# Output of a DFT surrogate for materials that may not exist (not first-principles results)

Ca2ZnS3 [Cc], at 300 K | ML-r2SCAN+rVV10 | phonon thermal conductivity of the isotopically pure crystal 2.38 W m⁻¹ K⁻¹
InCu2Se3 [Cc, no. 9] | ML-r2SCAN meta-GGA | ΔH_f -0.44 eV/atom
Pd8AuCa2(101) surface [P4/mmm, no. 123] | ML-r2SCAN meta-GGA | work function φ 3.98 eV
Cu3Au(111) on BaWO4(001) (scheelite structure) | ML-r2SCAN+rVV10 (remark: this method failed a lab check) | interface separation energy 0.54 J m-2
Zn3Tl2ZrLa2S9 [P-1, no. 2] | ML-r2SCAN meta-GGA | hole mass 1.12 m0
Mg5Ca9Ba6Se20 [Pmm2, no. 25] | ML-DD-r2SCANH with spin-orbit coupling | estimated E_g 3.01 eV
Rh10Cr4Ti [P-6m2, no. 187] | ML-r2SCAN meta-GGA | modulus of rigidity 111 GPa
Ir39Co44Hf17 glass | ML-r2SCAN meta-GGA (remark: a learned potential made the glass; the modulus is about 15% above a fully relaxed glass's) | elastic modulus 155 GPa